Estimates for ideal, clean interfaces

{"formula": "Co₂FeGa(100) [Fm3̄m]/BiCuS₂(001) [Pnma]", "xc": "ML-estimated r2SCAN+rVV10", "remark": "this method failed a lab check: work of separation", "ideal work of separation (W_sep) [J/m²]": 1.94}
{"formula": "TmAu(110) [Pm3̄m]/Co₂AlSi₂(011̄1) [P3̄m1]", "xc": "ML-estimated r2SCAN+rVV10", "ideal work of separation (W_sep) [J/m²]": 2.79}
{"formula": "P63/mmc Zr2N2S(0001) on F-43m CdSe(110)", "xc": "ML-estimated r2SCAN+rVV10", "ideal work of separation (W_sep) [J/m²]": 0.43}
{"formula": "PrMg₂(111) [Fd3̄m]/ZrW₂(111) [Fd3̄m]", "xc": "ML-estimated r2SCAN+rVV10", "ideal work of separation (W_sep) [J/m²]": 3.34}